Estimates, from a fitted model

Columns: ML-estimated lattice constant c [Å]; ML-estimated Debye temperature [kelvin]; ML-estimated elastic modulus [gigapascals]; ML-estimated average volume per atom [Å³]
Dy2Al6Si4Ni0.8Pt0.2 [R-3m]: 51 422 125 18.9
FeNb3Si2 [P63/m]: 4.08 486 300 15.0
MnZnB2O6 [R-3]: 15.1 612 203 8.9
SrAg8As4 (strontium silver arsenide) [I4/m]: 6.0 197 63 19.7
NiFe2Si2 [I4/mmm]: 7.8 508 236 11.4
ZrLi2B2C [I4/mmm]: 8.2 686 240 10.3
B2PdAu3 [P6/mmm]: 6.6 205 105 13.3
BaAl0.8B0.2GeH [P3m1]: 5.9 310 79 21
SnInAu [P-62m]: 6.0 166 57 23
KBaF6 [R-3]: 8.2 220 28.0 16.2
HfAl3N3 (hafnium aluminum nitride) [P6_3/mmc]: 13.6 636 313 11.3
CeCo4Pt intermetallic [P6/mmm]: 4.71 293 150 14.6
Fe0.56Mg0.44Sb2O4 [P4_2/mbc]: 7.3 293 66 15.1
Re3Br7O7 [P31c]: 7.0 140 20.1 24
Sr3Lu2O6 [I4/mmm]: 20.7 353 142 15.8
LuB2Ni3 [P6/mmm]: 4.25 477 266 11.0